Sc<sub>2</sub>GeTe<sub>4</sub> (P-43m)
functional: ML-r2SCAN+rVV10
direction-averaged phonon thermal conductivity of the isotopically pure crystal at 300 K from the Boltzmann transport equation with r2SCAN: 1.4 W/m-K

AgGaO<sub>2</sub> (R-3m), at 300 K
functional: ML-r2SCAN
lattice thermal conductivity κ<sub>pure</sub> of isotopically pure material: 24 W/m-K

Sr<sub>3</sub>Ge<sub>10</sub>Se<sub>10</sub>S<sub>3</sub> (R3), temperature: 300
functional: ML-r2SCAN+rVV10
direction-averaged phonon thermal conductivity of the isotopically pure crystal at 300 K from the Boltzmann transport equation with r2SCAN: 0.6 W/m-K

Ca4Ti4ZnP2N4O12 (P-1), at 300 K
functional: ML-r2SCAN
lattice thermal conductivity κ<sub>pure</sub> of isotopically pure material: 2.7 W/m-K

KSr₅SnRuO₁₀ (C2/c, no. 15), at 300 K
functional: ML-r2SCAN
lattice thermal conductivity κ<sub>pure</sub> of isotopically pure material: 3.0 W/m-K

AgCuWS<sub>4</sub> (I222), at 300 K
functional: ML-r2SCAN+rVV10
lattice thermal conductivity κ<sub>pure</sub> of isotopically pure material: 1.6 W/m-K

Li<sub>3</sub>Mg<sub>5</sub>Ti<sub>14</sub>Si<sub>2</sub>O<sub>32</sub> (P1), at 300 K
functional: ML-r2SCAN+U
lattice thermal conductivity κ<sub>pure</sub> of isotopically pure material: 7 W/m-K

La<sub>2</sub>Pm<sub>3</sub>Y<sub>3</sub>B<sub>8</sub>O<sub>24</sub> (R32), at 300 K
functional: ML-r2SCAN
lattice thermal conductivity κ<sub>pure</sub> of isotopically pure material: 1.4 W/m-K

RaPdO<sub>3</sub> (Cmcm), temperature: 300
functional: ML-r2SCAN
direction-averaged phonon thermal conductivity of the isotopically pure crystal at 300 K from the Boltzmann transport equation with r2SCAN: 13 W/m-K

BaCaMgN<sub>2</sub> (P2<sub>1</sub>/c), at 300 K
functional: ML-r2SCAN
lattice thermal conductivity κ<sub>pure</sub> of isotopically pure material: 3 W/m-K

Sr<sub>3</sub>CuPtO<sub>6</sub> (C2/c), at 300 K
functional: ML-r2SCAN
lattice thermal conductivity κ<sub>pure</sub> of isotopically pure material: 5 W/m-K

Tm<sub>3</sub>Bi<sub>3</sub>Sb<sub>4</sub> (I-43d), at 300 K
functional: ML-r2SCAN
lattice thermal conductivity κ<sub>pure</sub> of isotopically pure material: 1.0 W/m-K

HfP<sub>2</sub>Se<sub>6</sub> (R3), at 300 K
functional: ML-r2SCAN+rVV10
lattice thermal conductivity κ<sub>pure</sub> of isotopically pure material: 2.6 W/m-K

Cs<sub>2</sub>Co<sub>2</sub>PtTe<sub>6</sub> (P2<sub>1</sub>/c), temperature: 300
functional: ML-r2SCAN
direction-averaged phonon thermal conductivity of the isotopically pure crystal at 300 K from the Boltzmann transport equation with r2SCAN: 0.9 W/m-K

Y<sub>3</sub>Se<sub>4</sub>I (Cmcm), at 300 K
functional: ML-r2SCAN
lattice thermal conductivity κ<sub>pure</sub> of isotopically pure material: 2.1 W/m-K

Tb<sub>2</sub>Mg(SO<sub>4</sub>)<sub>2</sub>(TeO<sub>3</sub>)<sub>2</sub> (P-1), at 300 K
functional: ML-r2SCAN+U
lattice thermal conductivity κ<sub>pure</sub> of isotopically pure material: 1.7 W/m-K

Ge<sub>2</sub>Sb<sub>2</sub>Se<sub>7</sub> (Pmmn)
functional: ML-r2SCAN+rVV10
direction-averaged phonon thermal conductivity of the isotopically pure crystal at 300 K from the Boltzmann transport equation with r2SCAN: 0.8 W/m-K

LaVO4 (P-4), at 300 K
functional: ML-r2SCAN
lattice thermal conductivity κ<sub>pure</sub> of isotopically pure material: 4 W/m-K

Cd<sub>2</sub>BiSbTe<sub>5</sub> (R3), temperature: 300
functional: ML-r2SCAN
direction-averaged phonon thermal conductivity of the isotopically pure crystal at 300 K from the Boltzmann transport equation with r2SCAN: 0.6 W/m-K

Tl<sub>3</sub>Sc<sub>2</sub>Ga<sub>3</sub>O<sub>12</sub> (Ia-3d), temperature: 300
functional: ML-r2SCAN
direction-averaged phonon thermal conductivity of the isotopically pure crystal at 300 K from the Boltzmann transport equation with r2SCAN: 3.0 W/m-K

ZnSiF<sub>6</sub> (R-3), at 300 K
functional: ML-r2SCAN+U
lattice thermal conductivity κ<sub>pure</sub> of isotopically pure material: 5 W/m-K

CdAlSiAs<sub>3</sub> (P3<sub>1</sub>), at 300 K
functional: ML-r2SCAN+rVV10
lattice thermal conductivity κ<sub>pure</sub> of isotopically pure material: 10 W/m-K

Ba<sub>2</sub>V<sub>2</sub>AsPO<sub>12</sub> (P-42m), at 300 K
functional: ML-r2SCAN
lattice thermal conductivity κ<sub>pure</sub> of isotopically pure material: 1.8 W/m-K

LaMg3As3 (R-3), at 300 K
functional: ML-r2SCAN+rVV10
lattice thermal conductivity κ<sub>pure</sub> of isotopically pure material: 5 W/m-K